Properties predicted by machine learning (not simulated directly).

When the Mn–Cu antisite pair in Mn5Cd2Cu9Pd4 (space group I4/mmm) (charge: 0) is calculated with ML-DFT-r2SCAN, the energy to exchange two nearby atoms is 0.03 eV. We ran ML-DFT-r2SCAN on the Co–Sc antisite pair in Sc16Al3CdCo2 (space group I422) (charge: 0) and found that its energy to exchange two nearby atoms is 1.41 eV. We ran ML-r2SCAN+rVV10 on the Ni–Se antisite pair in Bi3Ni2Se3 (space group I4/mmm) (charge: 0) and found that its energy to exchange two nearby atoms is 2.45 eV. We ran ML-DFT-r2SCAN on the Zn–Si antisite pair in Ca3Zn3Si2 (space group Pnma) (charge: 0) and found that its energy to exchange two nearby atoms is 0.44 eV. When the B–Pd antisite pair in Pd5B2 (space group C2/c) (charge: 0) is calculated with ML-DFT-r2SCAN, the energy to exchange two nearby atoms is 4.63 eV. We ran ML-DFT-r2SCAN on the Ga–Ir antisite pair in BaIr2Ga9 (space group P6/mmm) (charge: 0) and found that its energy to exchange two nearby atoms is 2.56 eV. We ran ML-DFT-r2SCAN on the Ba–In antisite pair in BaIn2Ge2 (space group I4/mmm) (charge: 0) and found that its energy to exchange two nearby atoms is 2.17 eV. We ran ML-DFT-r2SCAN on the Sc–Sn antisite pair in Sc2Sn (space group P63/mmc) (charge: 0) and found that its energy to exchange two nearby atoms is 2.63 eV.